Predictions of a model fitted to DFT for materials that may not exist

* rhombohedral As2S6Te (#146), C-on-S substitution (C_S): ML-HSE06 (remark: further charges may be stable) transition level above valence band (0/-1) 0.87 eV
* R-3m SrCN2 (01-12) contacted by Fm-3m Rh2P (100), coincidence cell 2: ML-r2SCAN+rVV10 with HSE06 band edges (remark: this method failed a lab check) electron barrier 1.88 eV
* orthorhombic Bi2O9PbTa2 (#63): ML-HSE06 electronic permittivity 5.51
* LuSb3O6 (Pbca), (100) surface: ML-r2SCAN+rVV10 ionization potential 5.61 eV
* non-crystalline Al2O3-Sc2O3 (molar ratio 62:38): ML-r2SCAN+rVV10 (remark: a learned potential made the glass) Young's modulus 143 GPa
* Li2ZnGeSe4 (I-4), Li migration by the vacancy mechanism, charge: 1, path: the easiest: ML-r2SCAN on a learned potential's paths migration barrier 0.60 eV
* Na (110) in contact with Bi2O3 (−101): ML-r2SCAN+rVV10 (remark: this method failed a lab check) work of separation 0.72 J/m²
* Pt(001) on MgGa2O4(001) (spinel structure): ML-r2SCAN+rVV10 (remark: this method failed a lab check) work of separation 1.13 J/m²
* Al (111) in contact with BaO (110): ML-r2SCAN+rVV10 with HSE06 band edges electron barrier 0.07 eV
* orthorhombic MnPd3Zn (#63): ML-r2SCAN energy of formation -0.51 eV per atom
* LuSi/GaN (0001) stack: ML-r2SCAN with HSE06 band edges (remark: this method failed a lab check) electron barrier 0.62 eV
* amorphous W57Ti24Ga19 oxide: ML-r2SCAN+rVV10 (remark: a learned potential made the glass) Young's modulus 47.1 GPa
* non-crystalline Si0.63B0.37O1.19N0.42: ML-r2SCAN (remark: a learned potential made the glass) static dielectric constant 4.41
* tetragonal AlBeLiS4Zn (#123): ML-HSE06 electronic permittivity 4.72
* BaTiO3–PbHfO3 heterointerface, pseudomorphic on BaSn0.5Ge0.5O3(001): an ML model of a dielectric-dependent hybrid + SOC (remark: this method failed a lab check) electron barrier from the first layer into the second 0.62 eV
* non-crystalline Zr0.57Hf0.43O2: ML-r2SCAN with HSE06's shift (remark: a learned potential made the glass; this method failed a lab check) estimated Tauc gap 5.16 eV